* NbAs₂(101̄) on InGaSb₂(001) [zincblende (100)]: ML-r²SCAN+rVV10 with HSE06 band edges (remark: this method failed a lab check) Schottky barrier height for electrons 0.26 eV
* La[B(OH)₄](SO₄)·H₂O [#2]: ML-HSE06 predicted bandgap 7.70 eV
* Ge₀.₁₈₇₅Si₀.₈₁₂₅/Ge₀.₂₅Si₀.₇₅ (substrate: Si(110)): ML-HSE06+SOC (remark: this method failed a lab check) CBM of Si₀.₇₅Ge₀.₂₅ relative to Si₀.₈₁₂₅Ge₀.₁₈₇₅ 0.02 eV
* Mn₃ZnGe₂ [#51]: ML-PBEsol room-temperature resistivity 73 μΩ·cm
* Ba3AgPt2 [P4/mmm]: ML-r2SCAN predicted bandgap 0.00 eV
* Cd3ZnS4 [P-43m], Cd and Zn on each other's sites, charge: 0: ML-r2SCAN formation energy of a close antisite pair -0.08 eV
* Na₄Ni₃Mn(PO₄)₄ [#6]: ML-r²SCAN+U (remark: without LO-TO splitting) highest Γ-point phonon frequency 1154 cm^-1
* Al₃Sc(111) coating on β-YF3-type YF₃(010): ML-r²SCAN+rVV10 (remark: this method failed a lab check) separation work 0.41 J m⁻²
* NdTbGaAlO₆ [#2]: ML-r2SCAN conduction-band effective mass 0.68 m0
* NaAuO₂ [#12]: ML-r2SCAN conduction-band effective mass 0.85 m0
* ScAg [#221], Ag and Sc on each other's sites, charge: 0: ML-r2SCAN formation energy of a close antisite pair 1.52 eV
* ScHfZr2N4 [R3m], (01-18) surface: ML-RPBE E_ads of OH (RPBE) -1.61 eV